A fitted model's guesses for real and hypothetical materials (not first-principles results).

We ran ML-r²SCAN+rVV10 on monoclinic Ca2AgZn3 [Cm] and found that its ωp is 4.54 eV.
When hexagonal LaPd2Cd3 [P6/mmm] is calculated with ML-r2SCAN, the ωp is 5.16 eV.
When Fe3RhAl4 [I4/mmm] is calculated with ML-r2SCAN, the ωp is 2.86 eV.
When BiRh4Te7 [R3] is calculated with ML-r2SCAN, the ωp is 2.11 eV.
We ran ML-r2SCAN on Ir2ZnSi [Cmcm] and found that its ωp is 5.37 eV.
We ran ML-r2SCAN on tetragonal BaIr2AsP [I4mm] and found that its ωp is 3.93 eV.
We ran ML-r2SCAN on orthorhombic TcMn2C [Pnma] and found that its ωp is 1.93 eV.
We ran ML-r2SCAN on triclinic Y15Fe3Co2Si15 [P1] and found that its ωp is 1.13 eV.